# Values estimated by a neural network for real and hypothetical materials (not calculations)

ML-HSE06+SOC predicts that Zn0.0625Cd0.9375Te/Cd0.75Mg0.25Te on CdTe(001) (remark: this method failed a lab check) has a valence band offset ΔEv (positive if lower in Cd0.75Mg0.25Te) of 0.16 eV.
ML-HSE06+SOC gives In0.125Al0.875As0.6875P0.3125/Al0.5In0.5P, pseudomorphic on Ge(110) (remark: this method failed a lab check) a valence band offset ΔEv (positive if lower in In0.5Al0.5P) of 0.19 eV.
ML-HSE06+SOC predicts that Mg0.0625Zn0.9375Se/In0.0625Ga0.9375As0.75P0.25, pseudomorphic on GaP(001) (remark: this method failed a lab check) has a valence band offset ΔEv (positive if lower in In0.0625Ga0.9375As0.75P0.25) of -0.87 eV.
ML-HSE06+SOC gives In0.8125Al0.125Ga0.0625As/Al0.625Ga0.375Sb on InP(001) (remark: this method failed a lab check) a valence band offset ΔEv (positive if lower in Al0.625Ga0.375Sb) of -0.61 eV.